Machine-learning estimates for materials that may not exist

- BaCaSb$_{8}$As$_{8}$ (P-3m1, #164): ML-r2SCAN+rVV10 predicted band gap 0.00 eV
- amorphous Si$_{0.61}$La$_{0.24}$Sc$_{0.15}$O$_{1.18}$N$_{0.42}$: ML-DFT-HSE06 (remark: a learned potential made the glass) predicted bandgap energy with band tails included 4.46 eV
- Ta(110) on SrF2(111) (fluorite structure): ML-r2SCAN+rVV10 (remark: this method failed a lab check) reversible work per unit area to separate the interface into two free surfaces 0.61 J m⁻²
- amorphous Si$_{0.71}$Ti$_{0.15}$Ta$_{0.14}$O$_{1.33}$N$_{0.49}$: ML-DFT-r2SCAN (remark: a learned potential made the glass) ΔE$_{f}$ -2.35 eV/atom
- Tb2Si3O7 (Cm): ML-DFT-r2SCAN (remark: 4f levels left out) predicted band gap 2.82 eV
- cubic LaS(100)/tetragonal MoO$_{2}$(100) stack, lattice match 2: ML-r2SCAN+rVV10 (remark: this method failed a lab check) work per unit area to separate the interface into two free surfaces 1.92 J m⁻²
- Hg0.125Mg0.875Se/In0.1875Al0.1875Ga0.625As on In0.5Al0.5As(110): ML-HSE06 with spin–orbit coupling (remark: this method failed a lab check) CBM of In$_{0.1875}$Al$_{0.1875}$Ga$_{0.625}$As relative to Hg$_{0.125}$Mg$_{0.875}$Se -0.40 eV
- anti-ThCr2Si2-type Gd$_{2}$BiO$_{2}$(001)/zinc-blende BeTe(110) contact: ML-r2SCAN+rVV10 with HSE06 band edges (remark: this method failed a lab check; 4f levels left out) n-SBH 1.19 eV